Estimated by a model fitted to DFT

Task: estimate the ML-predicted r2SCAN+rVV10 result for L12 CuAu3(111)/tetragonal TiAlN2(001) [rock salt (100)].
Answer: W_sep 2.2 J/m^2